# Learned estimates of DFT results for possibly hypothetical materials

amorphous SiAlHfWON (20.7 at.% Si, 5.1 at.% Al, 4.1 at.% Hf, 4.1 at.% W, 59.5 at.% O and 6.6 at.% N)
functional: ML-r²SCAN
remark: a learned potential made the glass
static dielectric constant: 6.38

MgTm2S4 thiospinel, for T = 300 K
functional: ML-r²SCAN
isotopically pure lattice thermal conductivity: 8.5 W/m-K

amorphous Si60Ti24H16 at 2.586 g/cm³
functional: ML-r²SCAN
remark: a learned potential made the glass
static dielectric constant: 19.2

VCr2Se4 (C2/m), Cr interstitial
functional: ML-r2SCAN with HSE06 band edges
remark: further charges may be stable
trap level Et − Ev (1+/0): 1.01 eV